Estimated by a model fitted to DFT

ZnTe (space group F-43m), 1NN complex of an empty Zn lattice site with the C-on-Zn substitution
functional: ML-predicted HSE06
binding energy of the neutral pair: 2.36 eV

diamond-cubic Ge, In_Ge-C_i pair
functional: ML-estimated HSE06
binding energy (attraction positive) for In_Ge(-1) + C_i(+1) → In_Ge–C_i(0): 0.76 eV

cubic Y2O3, Be_Y-F_i pair
functional: ML-HSE06
remark: shallow levels aren't counted
E(0/-1) − E_VBM: 1.84 eV

bulk 2H-MoS2, Ti on Mo's site next to Ti on Mo's site
functional: estimated HSE06
binding energy for E_F pinned at mid-gap: -0.26 eV

monoclinic HfO2, substitutional Lu on the Hf site with Co at an interstitial site as its nearest neighbour
functional: estimated HSE06
remark: shallow levels aren't counted
thermodynamic charge transition level (+2/+1) from the valence band: 1.57 eV

cubic diamond (C), single W atom replacing C directly beside interstitial K
functional: ML-predicted HSE06
remark: shallow levels aren't counted
distance of the +1/0 level below the conduction band: 1.73 eV

orthorhombic Si2N2O, fluorine replacing a nitrogen atom next to a Se_N substitution
functional: ML-HSE06
remark: shallow levels aren't counted
-1/-3 charge-state transition energy above the VBM: 6.15 eV

crystalline InGaZnO4, with Ga and Zn ordered in rows, complex of a tin atom occupying an indium site and interstitial chromium
functional: surrogate HSE06
binding energy (positive if they attract) (Sn_In(+1) + Cr_i(+3) → Sn_In–Cr_i(+4)): -1.19 eV

rutile GeO2 (space group P42/mnm), W_Ge-H_i pair
functional: surrogate HSE06
binding energy with the Fermi level at mid-gap: -0.6 eV

rock-salt MgO, Fe on Mg's site next to Na on Mg's site
functional: ML-predicted HSE06
binding energy evaluated at the conduction band's bottom: -0.4 eV

α-quartz SiO2, single B atom replacing Si and substitutional Be on the Si site on neighbouring sites
functional: ML-HSE06
remark: shallow levels aren't counted
-2/-3 charge-state transition energy above the VBM: 4.97 eV

4H-SiC, B_C-S_Si pair
functional: ML-estimated HSE06
Fermi-level-dependent binding energy at the conduction band's bottom: 1 eV

zinc-blende BAs, single Ta atom replacing B in the first coordination shell of N at a site normally held by As
functional: ML-predicted HSE06
remark: shallow levels aren't counted
+1/0 ionization level above the VBM: 1.04 eV

cubic CdTe, empty Te lattice site and substitutional Al on the Cd site on neighbouring sites
functional: estimated HSE06
binding energy with the Fermi level at the valence band's top: -0.7 eV

zinc-blende GaP, Co_i interstitial beside boron at a gallium site
functional: estimated HSE06
remark: shallow levels aren't counted
transition level above valence band (0/-1): 2.16 eV

wurtzite ZnO (space group P63mc), C substituting for Zn in the first coordination shell of F at an interstitial site
functional: ML-estimated HSE06
binding energy of the neutral pair: 3.41 eV

zinc-blende InP (space group F-43m), 1NN complex of interstitial Fe with the Y_In substitutional defect
functional: surrogate HSE06
binding energy (positive if they attract) (Y_In(0) + Fe_i(0) → Y_In–Fe_i(0)): 0.15 eV

Hf0.5Zr0.5O2 in hafnia's polar orthorhombic form, with Hf and Zr in alternate (001) planes, Sr occupying one Hf site immediately neighbouring Be substituting for Zr
functional: estimated HSE06
remark: shallow levels aren't counted
transition level above valence band (-1/-2): 1.45 eV

zircon, ZrSiO4, P_Si substitutional defect and a single Be atom replacing Zr side by side
functional: ML-estimated HSE06
remark: shallow levels aren't counted
transition level above valence band (0/-1): 1 eV

TaC (space group Fm-3m), Mn on the C site paired with a C vacancy, rock-salt
functional: ML-predicted r2SCAN
hopping barrier for long-range diffusion: 4.04 eV

zinc-blende SiGe, nearest-neighbor pair of a N interstitial and substitutional Cr on the Ge sublattice, an ordered alloy
functional: estimated HSE06
remark: shallow levels aren't counted
location of ε(0/-1) above the valence band edge: 0.54 eV

tetragonal SrTiO3, C substituting for O paired with a single Li atom replacing Ti at nearest-neighbour distance
functional: surrogate HSE06
remark: shallow levels aren't counted
charge transition level (-4/-5) below the conduction band minimum: 0.21 eV

wurtzite AlN (space group P63mc), Al vacancy as a nearest neighbour of N at an interstitial site
functional: surrogate HSE06
binding energy for v_Al(+1) + N_i(+1) → v_Al–N_i(+2): 3.84 eV

ZrO2 (space group P21/c), Se_O bound to a nearest-neighbour O vacancy [0], monoclinic
functional: ML-estimated HSE06
rate-limiting migration barrier: 2.93 eV

Si-I, one Si atom in an interstitial position directly beside an extra Na atom between lattice sites
functional: ML-predicted HSE06
remark: shallow levels aren't counted
+3/+1 thermodynamic level (from VBM): 0.16 eV

zinc-blende ZnS, Ru interstitial with charge +1
functional: ML-HSE06
activation energy for migration: 0.76 eV

theta-Al2O3, Re atom occupying an Al site paired with a H_i interstitial
functional: ML-HSE06
equilibrium binding energy at the valence band's top: -1.25 eV

bixbyite In2O3 (space group Ia-3), Te_O-Y_In pair
functional: surrogate HSE06
remark: shallow levels aren't counted
(+6/+4) level measured from the valence band maximum: 0.59 eV

wurtzite GaN (space group P63mc), 1NN complex of an extra Co atom between lattice sites with substitutional Zr on the Ga site
functional: surrogate HSE06
remark: shallow levels aren't counted
+1/0 level, VBM-referenced: 3.09 eV

β-Si3N4 (space group P63/m), P substituting for Si immediately neighbouring a single Lu atom replacing Si
functional: ML-HSE06
remark: shallow levels aren't counted
transition level above valence band (-2/-4): 5.46 eV

zinc-blende ZnSe, interstitial Mo atoms in charge state +1
functional: ML-HSE06
activation energy for migration: 0.98 eV

β-Ga2O3, first-neighbour pair formed by the N_i defect and an extra F atom between lattice sites
functional: ML-predicted HSE06
binding energy of the +1 complex: 1.39 eV